Estimates from a network trained on simulations (not first-principles results):

We ran ML-r2SCAN meta-GGA on a dilute Sn solute in Hf [Im-3m] and found that its solution energy relative to the elemental solute is -0.9 eV.
When a neutral Ag vacancy in Ag3InGa2S6 [I-4] (Ag-rich) is calculated with ML-r2SCAN meta-GGA, the defect formation energy is 1.0 eV.
When ZnF2(101) with a K2HgO2(110) overlayer is calculated with ML-r²SCAN+rVV10 with HSE06 band edges, the hole barrier from the film into the substrate is 2.4 eV.
We ran ML-HSE06 + SOC on the junction between AlGaAs (68.75% Al) and GaP on AlAs0.8125P0.1875(110) (remark: this method failed a lab check) and found that its electron barrier from the first layer into the second layer is -0.1 eV.
We ran an ML model of a learned potential on amorphous Sb25Si31S44 and found that its dens. is 2.9 g/cc.
When Li4CoSnO6 [P1] (at a temperature of 300 K) is calculated with ML-r2SCAN meta-GGA, the lattice contribution to thermal conductivity in the isotopically pure limit is 6 W/(m K).
We ran ML-r²SCAN+rVV10 on La6As3P2Te [C2/m] and found that its plasma frequency ω_p is 2.7 eV.
We ran ML-r2SCAN meta-GGA on Pb3Y4F18 [P-421c] and found that its static dielectric constant is 19.
We ran ML-RPBE on the (010) surface of Hf4TaC4 [P-1] and found that its DFT-RPBE CO adsorption energy is -2.9 eV.
When an ErPt3 contact to 4H-SiC(000-1) is calculated with ML-r2SCAN meta-GGA, the interfacial energy per unit area (γ_int) is 1.0 J/m².
When KFeF3 [Cmmm] is calculated with ML-r²SCAN+U and HSE06, the optical dielectric constant is 2.2.
When the junction between Al0.1875Ga0.8125As0.75P0.25 and InGaP (93.75% In) on InP(001) is calculated with ML-HSE06 + SOC (remark: this method failed a lab check), the hole barrier from the first layer into the second layer is 0.5 eV.